Machine-learning estimates, not calculations

surrogate HSE06 run on α-quartz SiO2, As on O's site next to C on O's site finished: energy released by the reaction As_O(+1) + C_O(0) → As_O–C_O(+1) = 3.75 eV
ML-predicted HSE06 run on wurtzite AlN, vanadium in an interstitial position adjacent to Be in an interstitial position finished: binding energy (Be(i)^2+ + vanadium(i)^1+ ⇌ (Be(i)-vanadium(i))^3+, energy cost of separating the pair) = -0.58 eV